Approximate values from a learned model for materials that may not exist (not first-principles results)

Q: What does ML-r2SCAN with HSE06 band edges give for Be_B in Al10B12Ba8O41 [P-1, #2] (in the growth limit that most favours this defect) (remark: further charges may be stable)?
A: The formation energy with Fermi level in mid gap is 0.58 eV.

Q: What does ML-HSE06, on the structure from r2SCAN+U give for CuGe2O7Sr2 [R3, #146]?
A: The electronic permittivity is 3.05.